Learned estimates of DFT results for materials that may not exist:

Within ML-DFT-r2SCAN, a film of VZn3 on InP(110) is found to have an interface energy of 0.84 J/m².

The (0001) surface of FeTa2WSe6 (P-6) was studied in ML-DFT-r2SCAN, where its surface energy equals 0.43 J/m2.

Within ML-r2SCAN+rVV10, Li6Ag4Cd2In7NbSe4S16 (I-4) is found to have a predicted band gap of 1.20 eV.

The point defect V_As in HgAs2 (P4_32_12) (at the chemical potential limit most favorable to the defect) was studied in ML-r2SCAN with HSE06 band edges (remark: further charges may be stable), where its formation energy with Fermi level in mid gap equals 1.40 eV.

Within ML-DFT-r2SCAN, the MgCd2P2(0001) surface (P-3m1) is found to have an adsorption energy of F by r2SCAN of -0.29 eV.

Within ML-DFT-r2SCAN, DyCrO4 (I41/amd) is found to have a formation energy of -2.85 eV/atom.

Within ML-r2SCAN0, the neutral point defect V_O in scandium phosphate (ScPO4) (I4_1/amd) (O-rich growth conditions) is found to have a formation energy of 5.20 eV.

Within ML-DFT-HSE06, the FeAl2VO6(10-10) surface (R3) (from the bulk band edges) is found to have an ionization potential of 5.93 eV.

The neutral point defect V_C in ScCS2 (R-3) (C-rich growth conditions) was studied in ML-r2SCAN+rVV10, where its formation energy equals 0.83 eV.

Within ML-r2SCAN+rVV10, a film of trigonal SrSb2O6(11-20) on tetragonal CrO2(100) (remark: this method failed a lab check) is found to have a work of separation of 1.41 J/m².

Within ML-DFT-r2SCAN, a film of Hf on diamond(001) is found to have an interface energy of 2.00 J/m².

LiCoSbO4 (Imma) was studied in ML-DFT-r2SCAN, where its electron effective mass equals 0.44 m_e.

Ag2ZnRuO4 (Pmma) was studied in ML-DFT-r2SCAN, where its shear modulus equals 35.6 GPa.

a film of trigonal BaZnO2(0001) on monoclinic Zn2V2O7(021) was studied in ML-r2SCAN+rVV10 (remark: this method failed a lab check), where its work of separation equals 1.47 J/m².

TlGa3Sb2Se6 (C2/m) was studied in ML-DFT-HSE06, where its predicted band gap equals 1.17 eV.

The (01-18) surface of PtTc2Ge4 (R-3m) was studied in ML-r2SCAN+rVV10, where its surface energy equals 1.53 J/m2.

The point defect F_O in Ba2Mg(BO3)2 (R-3m) was studied in ML-r2SCAN with HSE06 band edges (remark: further charges may be stable), where its transition level above valence band (+1/0) equals 4.52 eV.

amorphous C38Si46N16 at 3.157 g/cm³ was studied in ML-r2SCAN+rVV10 (remark: a learned potential made the glass), where its Young's modulus equals 330 GPa.

the 1L-WSSe (Se side down)/Au(100) interface was studied in ML-r2SCAN+rVV10 with HSE06 band edges (remark: this method failed a lab check), where its electron barrier equals 1.14 eV.

Within ML-r2SCAN+rVV10 with HSE06 band edges, the cubic Ta(110)/hexagonal MoTe2(0001) interface (remark: this method failed a lab check) is found to have an electron barrier of 0.44 eV.

CoZrNb2O8 (P2) was studied in ML-DFT-r2SCAN, where its shear modulus equals 67 GPa.

Within ML-r2SCAN+rVV10, a film of tetragonal SrNb4O6(001) on cubic SrTiO3(100) (remark: this method failed a lab check) is found to have a work of separation of 2.50 J/m².

Within ML-HSE06 + SOC, the Ge/InP heterojunction (substrate: InP(001)) (remark: this method failed a lab check) is found to have an electron barrier from the first layer into the second of 0.20 eV.

Within ML-DFT-r2SCAN, Mg3ScRhO6 (P-1) is found to have a mean linear thermal expansion at 300 K of 8.7 ppm/K.

Within ML-r2SCAN+rVV10, Pd3P4S2 (Pbca) is found to have a shear modulus of 38.4 GPa.

Within ML-DFT-r2SCAN, SrAcBSe4 (P2_1/m) is found to have an electron effective mass of 0.74 m_e.

Within ML-r2SCAN+U, Zr2GaCo8BiO15 (P321) is found to have a hole mass of 5.7 m_e.

Within ML-DFT-r2SCAN, the (551) facet of strontium hexafluorosilicate (SrSiF6) (F-43m) is found to have a surface energy of 0.34 J/m2.

a-Ag12Si16Te63Se9 was studied in ML-r2SCAN with HSE06's shift (remark: a learned potential made the glass; this method failed a lab check), where its predicted Tauc gap equals 0.52 eV.

Within ML-DFT-r2SCAN, Ti6NiIn3 (Imm2) is found to have a formation energy of -0.20 eV/atom.

RuIrO5 (P2_1/c) was studied in ML-r2SCAN+U, where its formation energy equals -0.89 eV/atom.

Within ML-r2SCAN+rVV10 with HSE06 band edges, cubic MgTe2(110) deposited on cubic In2O3(110) is found to have a valence offset (film less substrate) of 2.52 eV.